Neural-network predictions for real and hypothetical materials.

orthorhombic LiMgSeO4F (space group Pnma, #62) / ML-r²SCAN / highest LO phonon frequency at Γ 992 cm^-1